Machine-learning estimates, not calculations

C in Fd-3m, Cu hopping via vacancies, diamond-cubic, on C's site, paired with a vacancy of C, charge 0 / ML-estimated r2SCAN / energy barrier for diffusion (excluding formation): 6.67 eV
GaN, vacancy-assisted Re on Ga sites (with V_Ga) with charge -3, wurtzite / surrogate r2SCAN / rate-limiting migration barrier: 2.38 eV
ZrSiO4 in I41/amd, diffusing C interstitials with charge +4, zircon-type / ML-estimated r2SCAN / hopping barrier for long-range diffusion: 1.62 eV
AlN in P63mc, migration of interstitial Br, wurtzite, charge +3 / surrogate r2SCAN / migration enthalpy: 1.93 eV
YOF, Br(i) carrying total charge +3, rhombohedral / estimated r2SCAN / energy barrier for diffusion (excluding formation): 1.66 eV
rutile GeO2, interstitial I atoms in charge state +1 / surrogate HSE06 / kinetic barrier to long-range diffusion: 0.98 eV
Cu, Se_Cu with a neighbouring V_Cu, fcc / ML-estimated r2SCAN / diffusion barrier: 0.81 eV
MgO in Fm-3m, interstitial Be diffusion, rock-salt, charge 0 / ML-HSE06 / migration energy: 1.8 eV
ZrO2, Be_i with charge +2, tetragonal / estimated r2SCAN / migration barrier: 1.22 eV
YF3 in Pnma, Sb atom at an interstitial site in charge state +3, orthorhombic / ML-predicted HSE06 / rate-limiting migration barrier: 1.6 eV
TiO2, interstitial W atoms [+3], rutile / ML-predicted r2SCAN / hopping barrier for long-range diffusion: 1.89 eV
SiO2, +1 state of Zn_int, α-quartz / ML-predicted r2SCAN / migration enthalpy: 0.12 eV
Al in Fm-3m, H on the Al site paired with a Al vacancy, fcc / ML-r2SCAN / kinetic barrier to long-range diffusion: 0.8 eV
CaF2 in Fm-3m, migration of interstitial As, fluorite-type, charge -1 / surrogate HSE06 / rate-limiting migration barrier: 0.68 eV
ZnO in P63mc, interstitially diffusing H in charge state -1, wurtzite / estimated HSE06 / migration energy: 1.03 eV
GaSb in F-43m, vacancy-mediated Sc diffusion, zinc-blende, on Ga's site, paired with a vacancy of Ga, charge -3 / ML-estimated r2SCAN / migration barrier: 2.03 eV